Rough figures, taken from calculations and perturbed at random

approximate HSE06 run on wurtzite AlN (P63mc), Ti on Al's site next to Zn on Al's site finished: (+1/0) level measured from the valence band maximum = 0.1 eV